a Sc2Zr2O7(021) slab [Pmmn, #59] was studied in ML-r2SCAN+rVV10, where its VBM depth below vacuum equals 6.72 eV.
Fe2TaCu [Fm-3m, #225] was studied in ML-r2SCAN, quasi-harmonic to first order, where its r2SCAN-calculated average linear thermal expansivity at T = 300 K equals 10.4 10⁻⁶/K.